ML-RPBE predicts that a CdTe(11-20) slab (P63mc) has an adsorption energy of H by RPBE of 1.61 eV. ML-r2SCAN with hybrid band edges predicts that a film of a-Dy0.6In0.4O1.5 on monolayer WS2 (remark: a learned potential made the glass; this method failed a lab check; 4f levels left out) has an electron barrier of 1.30 eV. ML-r²SCAN predicts that glassy Ta71H29 (ρ = 2.170 g/cm³) (remark: a learned potential made the glass) has a static dielectric constant of 17.3. ML-r2SCAN+rVV10 predicts that Ba8Y4Ga4Se5S15 (P-1) has a shear modulus of 27.0 GPa. ML-r²SCAN predicts that a Mn6Zn5Ga6Ni6Au(401) slab (C2/m) has a work function of 4.48 eV. ML-HSE06 on a learned potential's paths gives migration of the O vacancy in PrFeGe2O7 (P21/c) (ion charge: -2, path: the easiest) a migration barrier of 0.79 eV. ML-r2SCAN+D3 gives glassy Te27As26Si18S16Sb13 (remark: a learned potential made the glass) a formation energy of -0.07 eV/atom. ML-r2SCAN+rVV10 gives amorphous Ti54La23Mg23 oxide (remark: a learned potential made the glass) a formation energy of -3.40 eV/atom.